Surrogate-model predictions

Within ML-estimated HSE06, a pair made of molybdenum on the gallium site and an interstitial nitrogen atom in monoclinic Ga2O3 (remark: shallow levels aren't counted) is found to have a charge-state transition level (+1/+2) referenced to the VBM of 1.88 eV.
Within ML-HSE06, Ti on B's site next to W on B's site in BN (F-43m) is found to have a binding energy for Ti_B^• + W_B^••• → (Ti_B-W_B)^•••• (positive if bound) of -1.77 eV.
Within ML-HSE06, a pair made of cadmium on the hafnium site and tungsten on the hafnium site in HfO2 (Pca21, No. 29) is found to have a binding energy for neutral pair from neutral constituents (positive if bound) of 5.23 eV.
Within estimated HSE06, a pair made of bismuth on the silicon site and chromium on the carbon site in 3C-CSi (remark: shallow levels aren't counted) is found to have a charge-state transition level (+1/+2) under the CBM of 1.29 eV.
A pair made of arsenic on the silicon site and an interstitial sodium atom in alpha-quartz O2Si was studied in surrogate HSE06, where its binding energy for As_Si′ + Na_i′ → (As_Si-Na_i)′′ (positive if bound) equals 0.82 eV.
A pair made of phosphorus on the aluminum site and sulfur on the nitrogen site in w-AlN was studied in ML-predicted HSE06 (remark: shallow levels aren't counted), where its charge-state transition level (-1/+1) under the CBM equals 1.3 eV.
A pair made of an interstitial cobalt atom and an interstitial sodium atom in diamond cubic Si (Fd-3m, No. 227) was studied in ML-HSE06, where its binding energy for neutral pair from neutral constituents (positive if bound) equals 0.23 eV.